Throughout this document, values are a machine-learned model's estimates of what the named functional would produce, not calculations or measurements. Some random noise has been added.

The ML-r2SCAN+rVV10 functional places the relaxed separation work (lower of the values for leaving the impurity on the film or on the substrate) for the Ti(0001)/rhombohedral trifluoride-type AlF3(01-12) interface after the addition of 1.2e15 atoms/cm² of N (remark: this method failed a lab check: a work of adhesion's change between two substrates) at about 1.2 J/m2.
When Cr(110) in contact with antifluorite-type Na2O(111) across an interface containing H at 10.6 atoms per nm² (remark: this method failed a lab check: a work of adhesion's change between two substrates) is treated with ML-r2SCAN+rVV10, the relaxed work of separation (impurity left on the energetically preferred surface) is about 0.5 J/m2.
For the work of separation (relaxed separated slabs minus the joined interface, per unit area, with the impurity on its preferred side) of Ta(110) on HfO2(001) (tetragonal zirconia structure) with H at an areal density of 10.5 nm^-2 where the two meet (remark: this method failed a lab check: a work of adhesion's change between two substrates), ML-r2SCAN+rVV10 yields about 1.5 J/m².
The entry for the Cr(110)/NaCl(001) (rock salt structure) interface with 6.5e14 F atoms per square centimetre (remark: not checked against measurements) records the ML-r2SCAN relaxed work of adhesion as about 0.23 J/m2.
Modelling Cr(110) on ZrN(110) (rock salt structure) with 0.12 ML of Cl trapped beneath the film (remark: this method has passed no lab check, and failed one on pairs that react) with ML-r2SCAN+rVV10, one finds that the interfacial work of separation (both surfaces relaxed, impurity retained by the one that binds it more strongly) is about 2.1 J/m².
Here the relaxed interfacial work of separation for Sb(0001) on Si-ended W5Si3(110) (W5Si3 structure) with an amount of Mn equivalent to 1.38 ML where the two meet (remark: this method has passed no lab check, and failed one on pairs that react) is given by ML-r2SCAN+rVV10 as 2.46 J/m².
The relaxed interfacial work of separation obtained with ML-r2SCAN+rVV10 for Pd-ended delafossite-type PdCoO2(0001) covered first with a sheet density of 1.3e15 H atoms per cm² and then with Mo(110) (remark: this method has passed no lab check, and failed one on pairs that react) is 3.8 J/m².
For a system consisting of Au(111) in contact with rock salt-type NbC(110) across an interface containing an amount of C equivalent to 0.77 ML (remark: this method has passed no lab check, and failed one on pairs that react), the ML-r2SCAN+rVV10 impurity-modified work of separation is about 1.4 J/m².
Note on the In(101)/fluorite-type NiSi2(110) stack with O at 8.8 atoms per nm² between the layers (remark: this method has passed no lab check, and failed one on pairs that react): interfacial work of separation (both surfaces relaxed, impurity retained by the one that binds it more strongly) with ML-r2SCAN+rVV10 is 0.9 J/m2.
The ML-r2SCAN data give the relaxed separation energy per unit area for the interface between Ru(0001) and C-ended W2C(110) (ζ-Fe2N structure) containing 2.5 Al atoms per square nanometre (remark: not checked against measurements) as about 3.10 J/m².
Next is Re(0001) bonded to rutile-type TiO2(101) with F at a coverage of 1/4 ML in between (remark: not checked against measurements), where ML-r2SCAN puts the work of separation (relaxed separated slabs minus the joined interface, per unit area, with the impurity on its preferred side) at about 1.4 J/m2.
The predicted relaxed work of separation (impurity left on the energetically preferred surface) for the In(101)/La-ended X1 oxyorthosilicate-type La2SiO5(010) junction incorporating B at a coverage of 0.42 ML (remark: not checked against measurements), using ML-r2SCAN, is 0.1 J/m2.
Next is an interface holding an amount of H equivalent to 1/4 ML between Au(001) and GeO2(100) (rutile structure) (remark: not checked against measurements), where ML-r2SCAN puts the relaxed separation work at about 0.02 J/m².
